Estimates, from a fitted model

# ML-estimated bulk modulus [GPa]
CaHg₃B₆TeSe₁₂, 40.2
TiNi2O4, 184
Au₀.₄Pd₀.₆Te₂, 57
SrCo(CO₃)₂, 87
KRuO3, 62
Dy₂CaNd₀.₀₆In₁.₉₄O₇, 157
CaIF (space group P4/nmm), 24.2
Lu₀.₉₇Er₀.₀₃, 48.2
Li₃BH₆ (space group #148), 17.9
TiW2, 245
NaZnH₃ (space group #62), 21.8
Mn₀.₉Ni₀.₁, 102
NaTmP2O7, 68
CeNbS₄, 71
Ca₂.₉₆Mg₀.₀₄Fe₁.₉₆Al₀.₀₄Si₃O₁₂, 156
Si₃S₄ (space group #220), 22.5